# Estimates from a network trained on simulations for known or invented materials

When the NbRh3(111)/TlInSe2(100) interface is calculated with ML-r²SCAN+rVV10 with HSE06 band edges (remark: this method failed a lab check), the electron barrier is 0.09 eV.
We ran ML-r²SCAN+rVV10 with HSE06 band edges on the NdZn(111)/GaSe(0001) (P63/mmc) interface, lattice match 2 (remark: this method failed a lab check; 4f levels left out) and found that its electron barrier is 1.00 eV.
We ran ML-r²SCAN+rVV10 with HSE06 band edges on the LaSn3(100)/InGaSb2(001) [zincblende (100)] interface (remark: this method failed a lab check) and found that its electron barrier is -0.02 eV.
When the ScAl3(110)/Ge2As2Te5(0001) interface is calculated with ML-r²SCAN+rVV10 with HSE06 band edges (remark: this method failed a lab check), the electron barrier is -0.01 eV.
When the SrGa4(112)/La2O2Se(01-11) interface is calculated with ML-r²SCAN+rVV10 with HSE06 band edges (remark: this method failed a lab check), the electron barrier is 1.10 eV.
When the CuAl(10-1)/SnWO4(100) interface, lattice match 2 is calculated with ML-r²SCAN+rVV10 with HSE06 band edges (remark: this method failed a lab check), the electron barrier is 0.12 eV.
We ran ML-r²SCAN+rVV10 with HSE06 band edges on the Cr2AlC(0001)/Zn2V2O7(021) interface (remark: this method failed a lab check) and found that its electron barrier is 0.35 eV.
When the Mg(0001)/AgInSe2(110) interface is calculated with ML-r²SCAN+rVV10 with HSE06 band edges (remark: this method failed a lab check), the electron barrier is -0.39 eV.
We ran ML-r²SCAN+rVV10 with HSE06 band edges on the Hf(10-10)/Bi2Se3O10(100) interface (remark: this method failed a lab check) and found that its electron barrier is 1.25 eV.
When the Cu3Sn(021)/rhombohedral LaAlO3(01-12) interface is calculated with ML-r²SCAN+rVV10 with HSE06 band edges (remark: this method failed a lab check), the electron barrier is 2.36 eV.
We ran ML-r²SCAN+rVV10 with HSE06 band edges on the ZrSi2(010)/Pb3O4(100) interface (remark: this method failed a lab check) and found that its electron barrier is 0.02 eV.
We ran ML-r²SCAN+rVV10 with HSE06 band edges on Fm-3m Th(100) on Fm-3m PbSe(110) (remark: this method failed a lab check) and found that its electron barrier is -0.21 eV.
We ran ML-r²SCAN+rVV10 with HSE06 band edges on the TaIr3(110)/CaO2H2(0001) interface (remark: this method failed a lab check) and found that its electron barrier is 1.67 eV.
When Pm-3m FeRh(110) on P63/m Sr3GaN3(0001) is calculated with ML-r²SCAN+rVV10 with HSE06 band edges (remark: this method failed a lab check), the electron barrier is -0.40 eV.
We ran ML-r²SCAN+rVV10 with HSE06 band edges on the Ni3Sn4(20-1)/GaSb(111)A interface (remark: this method failed a lab check) and found that its electron barrier is 0.56 eV.
We ran ML-r²SCAN+rVV10 with HSE06 band edges on P21/m Nb2Se3(10-1) on Fm-3m MgO(100), fit 2 (remark: this method failed a lab check) and found that its electron barrier is 4.92 eV.
We ran ML-r²SCAN+rVV10 with HSE06 band edges on Fm-3m Al(100) on C2/c CaAl4O7(100) (remark: this method failed a lab check) and found that its electron barrier is 1.73 eV.
We ran ML-r²SCAN+rVV10 with HSE06 band edges on the Ag(111)/SrWO4(101) interface, lattice match 3 (remark: this method failed a lab check) and found that its electron barrier is 2.50 eV.
We ran ML-r²SCAN+rVV10 with HSE06 band edges on the TaRu(101)/cubic HfO2(110) interface (remark: this method failed a lab check) and found that its electron barrier is 1.24 eV.
When the Co2Si(001)/monoclinic ZrO2(11-1) interface is calculated with ML-r²SCAN+rVV10 with HSE06 band edges (remark: this method failed a lab check), the electron barrier is 1.49 eV.
We ran ML-r²SCAN+rVV10 with HSE06 band edges on the Al(100)/SiC2N4(100) interface (remark: this method failed a lab check) and found that its electron barrier is 2.78 eV.
We ran ML-r²SCAN+rVV10 with HSE06 band edges on the Co2FeGa(110)/SnF4(001) interface (remark: this method failed a lab check) and found that its electron barrier is 0.09 eV.
When the WC(10-10)/MgGeO3(110) interface, lattice match 2 is calculated with ML-r²SCAN+rVV10 with HSE06 band edges (remark: this method failed a lab check), the electron barrier is 0.86 eV.
When the BiTi8O7(010)/LaP(100) interface is calculated with ML-r²SCAN+rVV10 with HSE06 band edges (remark: this method failed a lab check), the electron barrier is -0.49 eV.
When the Nb5B6(010)/NaCl(100) interface, lattice match 2 is calculated with ML-r²SCAN+rVV10 with HSE06 band edges (remark: this method failed a lab check), the electron barrier is 1.07 eV.
When the AuSn(10-10)/CaAgP(10-10) interface is calculated with ML-r²SCAN+rVV10 with HSE06 band edges (remark: this method failed a lab check), the electron barrier is 0.16 eV.
When the VNi3(101)/Ge2As2Te5(0001) interface is calculated with ML-r²SCAN+rVV10 with HSE06 band edges (remark: this method failed a lab check), the electron barrier is 0.06 eV.
We ran ML-r²SCAN+rVV10 with HSE06 band edges on the Pt2Si(101)/InTaO4(010) interface (remark: this method failed a lab check) and found that its electron barrier is 2.13 eV.
When the LaSe(100)/BaWO4(001) interface is calculated with ML-r²SCAN+rVV10 with HSE06 band edges (remark: this method failed a lab check), the electron barrier is 0.62 eV.
When the Ta2C(01-11)/CaF2(110) interface is calculated with ML-r²SCAN+rVV10 with HSE06 band edges (remark: this method failed a lab check), the electron barrier is 2.90 eV.
We ran ML-r²SCAN+rVV10 with HSE06 band edges on the Re(0001)/HfS2(0001) interface (remark: this method failed a lab check) and found that its electron barrier is 0.19 eV.
When the YZn(110)/BaAgSb(0001) interface is calculated with ML-r²SCAN+rVV10 with HSE06 band edges (remark: this method failed a lab check), the electron barrier is 0.72 eV.